Estimates from a network trained on simulations for real and hypothetical materials.

crystal, theory, remark, static dielectric constant ε0
amorphous B16.4Si12.9Y9.8O53.1N7.9, ML-r²SCAN, a learned potential made the glass, 7.9
amorphous Si59Ca41 oxynitride with 85% N, ML-r²SCAN, a learned potential made the glass, 11.7